These calculated values have been blurred a little, so none is exact.

Within approximate r2SCAN meta-GGA, the 3D migration energy barrier E$_{m}$ for interstitial S diffusion in zinc blende aluminium arsenide (net charge 0) comes to about 1.15 eV.
Modelling Mo migration by the interstitial mechanism in La2O3 (P-3m1, hexagonal, charge +6) with approximate HSE06 hybrid DFT, one finds that the migration energy barrier E$_{m}$ parallel to the (0 0 1) plane is 1.65 eV.
Turning to the Ga-on-Si substitution with 1 Ti, 2 Ge and 2 Si neighbours at the a-Ti$_{0.33}$(Si,Ge)0.67-on-Si$_{0.5}$Ge$_{0.5}$ contact (layer 1, site 2, sample 2), the approximate HSE06 (VASP, unrelaxed, k points: 2) E$_{seg}$ relative to the bulk amounts to -0.35 eV.
Based on approximate r2SCAN+rVV10 with HSE06 band edges, the CBM of the film relative to the substrate for a tetragonal InGaSb$_{2}$(100) [zincblende (110)]/cubic AlP(110) stack is estimated at -1.37 eV.
Approximate HSE06 hybrid DFT complex binding energy (> 0 is attractive) for neutral defects for Nb on Sn's site next to Sb on Sn's site in rutile SnO2 (P42/mnm): -0.22 eV.
Approximate r2SCAN meta-GGA | interstitial Ge diffusion in diamond-cubic elemental silicon (doubly positive) (remark: In r2SCAN, at the highest saddle, a mostly empty level lies below the host's valence edge, so the defect may not quite hold this charge there) | 3D migration energy barrier E$_{m}$ | 1.6 eV
In the approximate HSE06 + spin-orbit coupling description of Sb for Si in plane 4 (site 1, with 1 Ge and 3 Si as neighbours) at a contact of amorphous Ti0.50(Si,Ge)0.50 on Si0.5Ge0.5, sample 21, the E$_{seg}$ relative to the bulk is -0.4 eV.
Note on Mg in place of Ge or Si at the interface of Si0.75Ge0.25 on Si(110) (1.19×10¹⁴ per cm²) (remark: another sort of site lies lower; the alloy is an ordered stand-in): interfacial segregation energy relative to bulk Si$_{0.75}$Ge$_{0.25}$ with approximate r2SCAN meta-GGA is about 0.04 eV.
For interstitial Al diffusion in orthorhombic disilicon dinitride oxide (singly positive), approximate r2SCAN meta-GGA gives the migration barrier ΔE$_{m}$ in all three dimensions (upper limit) as 3.04 eV.
